Estimates from a network trained on simulations (not first-principles results).

Within ML-PBEsol, tetragonal Ca₈Tl₅Ga₅As₂ [No. 102] is found to have a predicted energy band gap of 0.0 eV.

NbNiSc4 [F-43m] was studied in ML-r²SCAN, where its predicted energy band gap equals 0.0 eV.